# Approximate values from a learned model for materials that may not exist (not calculations)

[ML-r²SCAN] NaBaTeS (I212121), (011) surface: surface formation energy = 0.31 J m⁻²
[ML-r²SCAN] SnGe3S4(0001) surface (R3): surface formation energy = 0.16 J m⁻²